At the ML-DFT-r2SCAN level, Zr7MnCo12AuSn7 (F-43m) shows a Fermi-level spin polarization magnitude of 39.1 %.